Surrogate-model predictions

ML-r²SCAN+rVV10 run on Li (110) on a fluorite-structured CoSi2 (110) substrate (remark: this method has passed no lab check, and failed one on pairs that react) finished: work of separation = 2.26 J/m²
ML-r²SCAN+rVV10 run on Pnma PtGe (101)/R-3m RbErO2 (0001) (remark: this method failed a lab check: work of separation) finished: work of separation = 0.42 J/m²